Approximate values from a learned model for materials that may not exist

ML-r2SCAN+rVV10 with HSE06 band edges predicts that CuPd(110)/CaF₂(110) has an Ec − EF at the interface of 4.78 eV.
ML-r2SCAN+rVV10 with HSE06 band edges gives Ru(0001)/Si-terminated La₂SiO₅(010) an Ec − EF at the interface of 2.34 eV.
ML-r2SCAN+rVV10 with HSE06 band edges predicts that In(101) on BaF2(111) (fluorite structure) has an Ec − EF at the interface of 3.01 eV.
ML-r2SCAN+rVV10 with HSE06 band edges predicts that CuZn(110)/AlF₃(101̄0) has an Ec − EF at the interface of 2.45 eV.
ML-r2SCAN+rVV10 with HSE06 band edges gives Pb(111)/MgO(110) an Ec − EF at the interface of 3.06 eV.
ML-r2SCAN+rVV10 with HSE06 band edges gives Ag(111)/quartz-type SiO₂(0001) an Ec − EF at the interface of 2.22 eV.
ML-r2SCAN+rVV10 with HSE06 band edges predicts that Cu₃Au(111)/Al₂SiO₅(101) has an Ec − EF at the interface of 3.01 eV.
ML-r2SCAN+rVV10 with HSE06 band edges gives Mo(110)/diamond-type C(110) an Ec − EF at the interface of 4.14 eV.
ML-r2SCAN+rVV10 with HSE06 band edges gives Os(0001)/GaN(101̄0) an Ec − EF at the interface of 1.50 eV.
ML-r2SCAN+rVV10 with HSE06 band edges gives In(101)/diamond-type C(001) an Ec − EF at the interface of 4.39 eV.
ML-r2SCAN+rVV10 with HSE06 band edges gives TiN(001)/corundum-type Al₂O₃(112̄0) an Ec − EF at the interface of 2.53 eV.
ML-r2SCAN+rVV10 with HSE06 band edges gives AgMg(110)/LiYF₄(101) an Ec − EF at the interface of 2.92 eV.